A fitted model's guesses for materials that may not exist.

formula; symmetry; case; functional; remark; result
amorphous Si40Sr34Al14Ti12 oxide; -; -; ML-DFT (r2SCAN); a learned potential made the glass; energy of formation -3.2 eV atom⁻¹
SrMgSi; #62; Sr/Mg site exchange, charge: 0; ML-DFT (r2SCAN); -; formation energy of a pair of neighbouring anti-site defects 1.7 eV
K3Cr(C2)4; I-42m; -; ML-DFT (r2SCAN); -; B0 39 GPa
amorphous As-Ge (42 at.% Ge, balance As); -; -; an ML model of a learned potential; -; density (d) 4.8 g/cm^3
Pm-3m ZrRh3 (111)/Fd-3m germanium (100) junction; -; -; ML-r2SCAN+rVV10; this method failed a lab check; work of separation 3.3 J/m^2
La2Co5Zn5; #47; -; ML-DFT (r2SCAN); -; unscreened plasma frequency 3.0 eV
Cu2AgV2(01-11) slab; #164; -; ML-DFT (r2SCAN); -; E_vac − EF 4.1 eV
PbMoO4; #88; -; ML-hybrid DFT (HSE06); -; clamped-ion dielectric permittivity ε(∞) 4.6
SrxPb1−xTiO3 (x = 0.5)/calcium stannate interface (substrate: BaHf0.75Ti0.25O3(001)); -; -; an ML model of a dielectric-dependent hybrid with spin–orbit coupling; this method failed a lab check; valence-band offset (first layer minus the second layer) 1.6 eV
amorphous N66Ta17Ba17 oxide; -; -; ML-DFT (r2SCAN); a learned potential made the glass; static dielectric constant 10
In0.1875Al0.625Ga0.1875As/In0.5625Al0.25Ga0.1875As0.0625P0.9375 interface (substrate: Ge(110)); -; -; ML-HSE06 with spin–orbit coupling; this method failed a lab check; conduction-band offset (second layer minus the first layer) 0.0 eV
Cu3SeO4; #164; -; ML-hybrid DFT (HSE06); -; clamped-ion dielectric permittivity ε(∞) 5.2